crystal, space group, system, method, remark, result
beta-LiAsSe2, -, C atom occupying a Se lattice site, ML-r2SCAN with HSE06 band edges, further charges may be stable, E(-1/0) - E_VBM 0.78 eV
Mg4Zr4ZnCd3O16, R3m, -, ML-r²SCAN, -, r2SCAN-calculated ε_inf 3.97
HfB2O5, P3121, "(01-12) surface, from the bulk band edges", ML-HSE06, -, IP 8.83 eV
Tl2SeBr6, I4/m, -, ML-HSEsol, -, formation energy per atom -0.50 eV atom⁻¹
Pbam Bi2Al4O9(010) on I41/amd Sn(100), -, -, ML-r2SCAN+rVV10, this method failed a lab check, work of interfacial separation 0.45 J m⁻²
orthorhombic ScAlN2(010) [wurtzite (10-10)] on half-Heusler HoNiSb(100), -, -, ML-r2SCAN+rVV10 with HSE06 band edges, 4f levels left out, hole barrier from ScAlN2 into HoNiSb -2.16 eV
Hf2Zr2InSn2As4, Cmc2_1, (110) surface plane, ML-r²SCAN, -, work function φ 4.26 eV
Zr3N electrode on amorphous HfO2, -, -, ML-r²SCAN, a learned potential made the glass; this method failed a lab check, effective metal work function 3.50 eV
CsNaIn2I2O2, P2/m, (101) surface plane, ML-r2SCAN+rVV10, -, γ_surf 0.30 J m⁻²
PbInO(BO3), Pnma, -, ML-r²SCAN, -, εs 12.7
Ca2CuO2F2, I4/mmm, F monovacancy, ML-r2SCAN with HSE06 band edges, further charges may be stable, E(0/+1) - E_VBM 1.78 eV
PrInN2, Pnma, (102) surface, ML-r²SCAN, -, γ_surf 1.25 J m⁻²
film of α-Li2O(111) on hexagonal GaN(10-10), -, -, ML-r2SCAN+rVV10, this method failed a lab check, work of interfacial separation 1.22 J m⁻²
Sr5Si2As4Se5, P3, -, ML-r2SCAN+rVV10, -, predicted band gap Eg 0.78 eV
"Pmmn TaNi3(010) on I-42d SiO2(100), fit 2", -, -, ML-r2SCAN+rVV10 with HSE06 band edges, this method failed a lab check, ΦBn 3.22 eV
Cs33Ti9O34, R3, at 300 K, ML-r2SCAN+U, -, isotope-pure lattice thermal conductivity (LTC) 0.44 W m-1 K-1
glassy As13Ga13Ge12Se62, -, -, an ML model of a learned potential, -, mass density (ρ) 4.30 g/cc
"monoclinic MgWO4(11-1) on monoclinic ZrO2(11-1), fit 2", -, -, ML-r2SCAN+rVV10 with HSE06 band edges, -, hole barrier from MgWO4 into ZrO2 -0.65 eV
film of hexagonal ZnO(10-10) on tetragonal Ag2BaGeS4(100), -, -, ML-r2SCAN+rVV10, this method failed a lab check, work of interfacial separation 0.82 J m⁻²
SnTe2, P2_1/m, (10-2) surface plane, ML-r2SCAN+rVV10, -, work function φ 4.80 eV
InP–InxAl1−xAs (x = 0.125) heterointerface (substrate: GaAs(001)), -, -, ML-HSE06 with spin–orbit coupling, this method failed a lab check, electron barrier from InP into In0.125Al0.875As 0.35 eV
La2MnTiO6, P2_1/c, -, ML-r2SCAN+U, without LO-TO splitting, maximum zone-center phonon frequency (no LO-TO splitting) 670 1/cm
Mn2PtN, R3m, -, ML-r²SCAN, -, predicted band gap Eg 0.00 eV
Y4N2O3, Pnnm, -, ML-r²SCAN, -, hole effective mass mh* 1.25 m_e
Rh(100) contact to ML WSi2N4, -, -, ML-r2SCAN+rVV10, -, unrelaxed work of separation W_sep 0.60 J m⁻²
InGaCu2WS7, Cm, -, an ML model of an optimally tuned hybrid with spin-orbit coupling, -, predicted band gap Eg 1.95 eV
HfY2B3, Immm, "neutral B monovacancy, B-rich growth conditions", ML-r²SCAN, -, formation energy 2.01 eV
BeO, F-43c, -, ML-r2SCAN+rVV10, -, "isotope-pure κph at T = 300 K, averaged over directions (BTE, r2SCAN) 323 W m-1 K-1"
SrZrxHf1−xO3 (x = 0.5)–Ba0.5Ca0.5Hf0.75Ti0.25O3 heterointerface (substrate: KTaO3(001)), -, -, an ML model of a dielectric-dependent hybrid with spin–orbit coupling, this method failed a lab check, electron barrier from SrZr0.5Hf0.5O3 into Ba0.5Ca0.5Hf0.75Ti0.25O3 -1.22 eV
Zn3O(TeO4)2, P2_1/m, -, ML-r²SCAN, -, electron band mass 0.40 m_e
P-3m1 Sc2C(0001) on Cmcm BaPdS2(010), -, -, ML-r2SCAN+rVV10 with HSE06 band edges, this method failed a lab check, ΦBn -0.01 eV
KTaxNb1−xO3 (x = 0.5)–SrHfxSn1−xO3 (x = 0.25) heterointerface (substrate: BaTiO3(001)), -, -, an ML model of a dielectric-dependent hybrid with spin–orbit coupling, this method failed a lab check, hole barrier from KTa0.5Nb0.5O3 into SrHf0.25Sn0.75O3 0.57 eV